Neural-network predictions for possibly hypothetical materials (not first-principles results)

crystal	symmetry	functional	electronic polarisability [Å³ per formula unit]
GaBO3	P-31m, No. 162	ML-HSE06	4.60